Output of a DFT surrogate for known or invented materials:

When Ir<sub>3</sub>ReMnSi (space group P3m1) is calculated with ML-DFT (r2SCAN), the size of the spin polarisation at Fermi level is 0 %.